Estimated by a model fitted to DFT

With ML-predicted HSE06, we obtain for a pair made of a substitutional carbon impurity at the silicon site and an interstitial vanadium atom in α-quartz SiO2 (No. 154) a binding energy E_b for C_Si[0] + vanadium_i[0] ⇌ (C_Si–vanadium_i)[0] (isolated defects minus complex) of 1.84 eV.
Calculations on a nearest-neighbor Sb_Al–Cu_i pair in theta-Al2O3 with ML-HSE06 yield a binding energy E_b for Sb_Al[0] + Cu_i[+] ⇌ (Sb_Al–Cu_i)[+] (isolated defects minus complex) of 0.58 eV.
Calculations on a nearest-neighbor Mo_Zr–O_i pair in m-ZrO2 with ML-predicted HSE06 yield a binding energy E_b for Mo_Zr[0] + O_i[2-] ⇌ (Mo_Zr–O_i)[2-] (isolated defects minus complex) of 0.03 eV.
Calculations on a nearest-neighbor Bi_Si–Co_i pair in diamond cubic Si (No. 227) with ML-estimated HSE06 yield a binding energy E_b for Bi_Si[0] + Co_i[0] ⇌ (Bi_Si–Co_i)[0] (isolated defects minus complex) of 0.24 eV.
Calculations on a nearest-neighbor Cr_i–Ni_i pair in monoclinic HfO2 (No. 14) with ML-estimated HSE06 yield a binding energy E_b for Cr_i[+] + Ni_i[+] ⇌ (Cr_i–Ni_i)[2+] (isolated defects minus complex) of 0.16 eV.
With estimated HSE06, we obtain for a nearest-neighbor Cu_i–H_i pair in 3C-SiC (No. 216) a binding energy E_b for Cu_i[+] + H_i[+] ⇌ (Cu_i–H_i)[2+] (isolated defects minus complex) of -0.13 eV.